Surrogate-model predictions for possibly hypothetical materials

At the ML-r2SCAN+rVV10 level, ordered LiSe1.5S0.5 (P3m1, #156) shows a max. phononic bandgap width of 51 1/cm.

According to ML-r2SCAN+U, FeSc2O4 (I4_1/amd, #141) has a max. phononic bandgap width of 2 1/cm.